Learned estimates of DFT results for materials that may not exist:

| Compound | Space group | System | Method | Unrelaxed formation energy [eV] |
|---|---|---|---|---|
| HgRh4Sc3 | R-3m | neutral rhodium-site vacancy, rhodium-rich environment | ML-r2SCAN | 1.67 |